Machine-learning estimates, not calculations

zinc-blende GaSb, Zn on Ga's site next to interstitial Fe / ML-HSE06 (remark: shallow levels aren't counted) / 0/-1 charge-state transition energy above the VBM 0.54 eV
bixbyite In2O3 (Ia-3), 1NN complex of the Y-on-In substitution with O at an interstitial site / ML-predicted HSE06 (remark: shallow levels aren't counted) / transition level above valence band (0/-2) 2.44 eV
monoclinic ZrO2, Si on Zr's site next to interstitial Fe / ML-HSE06 (remark: shallow levels aren't counted) / transition level above valence band (+2/+1) 2.46 eV
corundum (Al2O3), substitutional Hf on the Al site paired with one K atom in an interstitial position at nearest-neighbour distance / ML-predicted HSE06 (remark: shallow levels aren't counted) / ε(+2/+1) − E_V 6.15 eV
HfSiO4 (I41/amd), nearest-neighbour pair of the Al-on-Si substitution and one Mg atom in place of a host Si atom / estimated HSE06 (remark: shallow levels aren't counted) / +1/0 level relative to the VBM 0.63 eV
diamond-cubic Ge (Fd-3m), interstitial O atom and a single Zn atom replacing Ge on neighbouring sites / ML-estimated HSE06 (remark: shallow levels aren't counted) / -1/-2 level, VBM-referenced 0.1 eV
wurtzite GaN, Ta on the Ga site beside Li on the Ga site / ML-predicted HSE06 (remark: shallow levels aren't counted) / thermodynamic +1/0 level above the valence band 0.39 eV
ZnTe (F-43m), interstitial Cu atom directly beside a single Te vacancy / ML-estimated HSE06 (remark: shallow levels aren't counted) / ε(+1/-1) above the valence band maximum 1.93 eV